Surrogate-model predictions for real and hypothetical materials

amorphous B0.6Ti0.4O1.7 on InGaAs2 was studied in ML-r²SCAN with hybrid band edges (remark: a learned potential made the glass; this method failed a lab check), where its electron barrier from the semiconductor into the insulator equals 2.15 eV.

Within ML-r²SCAN with HSE06 band edges, Te on the S site in ZnHg2GeS4 in #31 (remark: further charges may be stable) is found to have an acceptor level (0/1−) above E_v of 1.77 eV.

KSnF5 in C2/c was studied in ML-r2SCAN meta-GGA (remark: without LO-TO splitting), where its highest-frequency Γ mode without LO–TO splitting equals 618 1/cm.

Li(110) on In2O3(110) (bixbyite structure) was studied in ML-r²SCAN+rVV10 with HSE06 band edges, where its Φ_Bn equals -0.57 eV.

Within ML-r²SCAN+rVV10 with HSE06 band edges, TiN(001) on a lithium metasilicate-structured Li2SiO3(100) substrate is found to have a Φ_Bn of 1.92 eV.

Ni7CaBa3Ge4 in #38 was studied in ML-DFT (PBEsol), where its shear modulus μ equals 26.6 GPa.

VCrY2O8 in #22 was studied in ML-r²SCAN+U (remark: without LO-TO splitting), where its highest-frequency Γ mode without LO–TO splitting equals 917 1/cm.

Within ML-HSE06 hybrid DFT, the Sc2SrO4 (201) surface in #12 (from the bulk band edges) is found to have an ionization energy of 6.24 eV.